Estimates only: a machine-learned model predicted what each named method would give, and no value below is a calculation or measurement. Some random noise has been added.

[ML-r²SCAN+rVV10] The relaxed work of adhesion for an overlayer of Sb(0001) on LaOBr(001) (matlockite type) with chromium at a coverage of 1/3 ML at the buried interface (remark: this method failed a lab check: a work of adhesion's change between two substrates) is 0.3 J/m².
[ML-r²SCAN] The segregation energy (dopant energy at the best interface site minus that inside the semiconductor) for interstitial tungsten in the interfacial region of NbSi2/SiGe(110) (remark: an idealized interface) is about -3.44 eV.
The short answer is that the ML-r²SCAN+rVV10 film-substrate work of separation (including relaxation, with the impurity remaining on the surface where it is more stable) for a layer of Al(001) on a substrate of Mo2C(110) (ζ-Fe2N type) with oxygen at 2/3 monolayer coverage sandwiched between them (remark: this method has passed no lab check, and failed one on pairs that react) is 2.4 J/m².
For a cluster of one S and one Ga substituted next to a vacancy in diamond-cubic Ge (Fd-3m), we find the ML-HSE total neutral-cluster binding energy to be 2.8 eV.
The entry for diamond cubic Si (Fd-3m) containing interstitial copper attached to the Zn3V cluster records the ML-HSE sequential binding energy (energy with which the preformed neutral cluster holds one further neutral interstitial) as 2.3 eV.
In the case of tellurium on the Si sublattice at the interface of Si(110) with an overlayer of Hf2Ga3 (relaxed from COD 1522706) (remark: an idealized interface), the dopant segregation energy (best interface site relative to the semiconductor interior, negative if the interface is preferred) from ML-r²SCAN is -3.3 eV.
The relaxed interfacial work of separation for the Ir(111)-on-HfO2(111) (baddeleyite structure) interface carrying oxygen at 2/3 monolayer coverage (remark: this method failed a lab check: a work of adhesion's change between two substrates), according to ML-r²SCAN+rVV10, is 0.4 J/m².
Estimated segregation energy per dopant atom for the MoSi2/Ge(110) heterointerface hosting one titanium atom in an interstitial position (remark: an idealized interface) (ML-r²SCAN): about -2.3 eV.
Here the binding energy (positive if they attract) (between neutral defects) for a vacancy of Si next to Mn on Ge's site in zinc-blende SiGe (F-43m, an ordered alloy) is given by ML-HSE as 1.65 eV.
